Task: estimate the ML-r2SCAN meta-GGA result for the (110) surface of Y2Ru4Ge3P (P4mm).
Answer: work function φ 4.0 eV

Q: What does ML-r2SCAN meta-GGA give for the (11-20) surface of La9Ho6Sc3Si6Ir2 (R-3m)?
A: The work function φ is 2.7 eV.

Q: What does ML-r2SCAN meta-GGA give for the (0001) surface of NaBa4N4 (P63mc)?
A: The work function φ is 2.2 eV.

Q: What does ML-r2SCAN meta-GGA give for the (010) Cu1 Ru6 Ta5 surface (Immm)?
A: The work function φ is 4.6 eV.

Q: What does ML-r2SCAN meta-GGA give for the (001) Ba1 Eu2 Ni1 O5 surface (Immm)?
A: The work function φ is 3.4 eV.

Q: What does ML-r2SCAN meta-GGA give for the (011) Al5 Si4 surface (P21/m)?
A: The work function φ is 4.4 eV.

Q: What does ML-r2SCAN meta-GGA give for the (10-2) Al2 Pt2 Sr1 surface (P21/c)?
A: The work function φ is 3.5 eV.

Q: What does ML-DFT (PBEsol) give for the (10-11) surface of TiTa17C9 (R3m)?
A: The work function φ is 4.0 eV.